Surrogate-model predictions

According to ML-estimated HSE06, a nearest-neighbor pair of a Si_Se substitution and a gallium atom occupying a zinc site in zinc-blende ZnSe (F-43m) (remark: shallow levels aren't counted) has a +1/0 transition level relative to the CBM (downward) of 1.82 eV. According to ML-estimated HSE06, the nearest-neighbour configuration of the Ca monovacancy and the Li interstitial in fluorite CaF2 (remark: shallow levels aren't counted) has a 0/-1 level below the conduction band minimum of 8.06 eV. At the surrogate HSE06 level, the C_O-V_O complex in anatase TiO2 (remark: shallow levels aren't counted) shows a +8/+6 level below the conduction band minimum of 1.46 eV. According to ML-estimated HSE06, Sb on the Ga sublattice next to Mo substituting for Ga in ZB GaAs (remark: shallow levels aren't counted) has a +3/+2 transition level relative to the CBM (downward) of 1.1 eV. At the ML-predicted HSE06 level, the La_Hf-O_i complex in ferroelectric orthorhombic HfO2 (remark: shallow levels aren't counted) shows a ε(-1/-3) measured down from the conduction band edge of 3.66 eV. According to ML-estimated HSE06, a nearest-neighbor pair of a Li interstitial and Ge in place of one Zn atom in wurtzite ZnO (P63mc) (remark: shallow levels aren't counted) has a distance of the +3/+1 level below the conduction band of 0.64 eV. At the surrogate HSE06 level, the Mn_Ga-V_P pair in zinc-blende GaP (remark: shallow levels aren't counted) shows a -2/-3 transition level relative to the CBM (downward) of 0.05 eV. At the surrogate HSE06 level, an extra H atom between lattice sites adjacent to Re substituting for Hf in Hf0.5Zr0.5O2 in hafnia's polar orthorhombic form, with Hf and Zr in alternate (001) planes (remark: shallow levels aren't counted) shows a 0/-1 level below the conduction band minimum of 1.62 eV. At the ML-estimated HSE06 level, Cl on O's site next to interstitial C in bromellite (BeO) (remark: shallow levels aren't counted) shows a ε(+1/0) measured down from the conduction band edge of 4.43 eV. At the surrogate HSE06 level, a single Li interstitial adjacent to an interstitial Cu atom in periclase (MgO) (remark: shallow levels aren't counted) shows an energy of the +3/+2 transition below the conduction band bottom of 4.55 eV. According to ML-predicted HSE, a defect pair of an interstitial vanadium atom and the Si vacancy in low quartz (silica) (remark: shallow levels aren't counted) has a transition level ε(+/0) measured down from the CBM of 3.83 eV. At the ML-estimated HSE06 level, tantalum at a zirconium site paired with yttrium at a zirconium site in zircon, ZrSiO4 (remark: shallow levels aren't counted) shows a transition level below conduction band (-1/-2) of 0.36 eV. According to ML-estimated HSE06, an interstitial vanadium atom neighboring an interstitial vanadium atom in diamond cubic silicon (remark: shallow levels aren't counted) has a transition level below conduction band (+1/0) of 0.41 eV. At the ML-HSE06 level, the Se_O-Cu_i complex in monoclinic ZrO2 (remark: shallow levels aren't counted) shows a distance of the +2/+1 level below the conduction band of 2.93 eV. According to ML-estimated HSE06, Na substituting for In paired with Zr in place of one Zn atom in InGaZnO4 (P2/m) (an ordered alloy) (remark: shallow levels aren't counted) has an energy of the +2/+1 transition below the conduction band bottom of 2.93 eV. According to estimated HSE06, the C_N-Li_i pair in bulk hexagonal BN (remark: shallow levels aren't counted) has a depth of the +1/0 level below the CBM of 4.7 eV. At the ML-HSE06 level, carbon replacing a silicon atom next to an extra, interstitial silicon atom in SiGe, ordered as zinc blende (the real alloy is random) (remark: shallow levels aren't counted) shows a depth of the +2/+1 level below the CBM of 0.75 eV. At the estimated HSE06 level, K on Si's site next to a vacancy of Si in β-Si3N4 (P63/m) (remark: shallow levels aren't counted) shows a transition level below conduction band (0/-1) of 4.29 eV. According to ML-estimated HSE06, substitutional Mg on the La site in the first coordination shell of Mn at an interstitial site in hexagonal La2O3 (P-3m1) (remark: shallow levels aren't counted) has a ε(-1/-2) measured down from the conduction band edge of 0.75 eV. At the surrogate HSE06 level, an extra, interstitial Na atom beside Ti replacing a W atom in bulk 2H-WS2 (remark: shallow levels aren't counted) shows a 0/-1 thermodynamic level below the CBM of 1.3 eV. According to ML-HSE06, a complex of Li substituting for Al and interstitial Al in wurtzite AlN (remark: shallow levels aren't counted) has a +2/+1 transition level relative to the CBM (downward) of 4.7 eV. According to ML-predicted HSE06, a nearest-neighbor pair of a nitrogen interstitial and a Be_Ga substitution in wurtzite GaN (P63mc) (remark: shallow levels aren't counted) has a transition level below conduction band (+2/+1) of 2.33 eV. At the estimated HSE06 level, the nearest-neighbour configuration of Al on the Ti sublattice and substitutional Zn on the Ti site in antiferrodistortive SrTiO3 (remark: shallow levels aren't counted) shows a CBM-referenced depth of ε(-1/-3) of 2.45 eV. According to ML-estimated HSE06, the Ge_Al-Li_i complex in sapphire (Al2O3) (remark: shallow levels aren't counted) has a transition level below conduction band (0/-1) of 1.01 eV. At the ML-HSE06 level, vanadium incorporated on the Si sublattice adjacent to Cl incorporated on the Si sublattice in 4H-SiC (remark: shallow levels aren't counted) shows an E$_{c}$ − ε(2+/+) of 1.85 eV. At the estimated HSE06 level, C on the Hf site paired with an In atom occupying a Hf site in hafnon (HfSiO4) (remark: shallow levels aren't counted) shows a charge transition level (0/-1) below the conduction band minimum of 6.12 eV. According to ML-HSE06, F substituting for O in the first coordination shell of interstitial Li in orthorhombic Si2N2O (remark: shallow levels aren't counted) has a transition level below conduction band (0/-2) of 0.59 eV. According to ML-predicted HSE06, the O_Se-Ta_W pair in 2H-WSe2 (remark: shallow levels aren't counted) has a 0/-1 level below the conduction band minimum of 1.38 eV. At the ML-estimated HSE06 level, Mn replacing an In atom paired with interstitial N in bixbyite In2O3 (Ia-3) (remark: shallow levels aren't counted) shows a distance of the +3/+2 level below the conduction band of 1.86 eV. At the estimated HSE06 level, Zn substituting for Ga with Re substituting for Ga as its nearest neighbour in beta-Ga2O3 (C2/m) (remark: shallow levels aren't counted) shows a 0/-1 transition level relative to the CBM (downward) of 0.16 eV.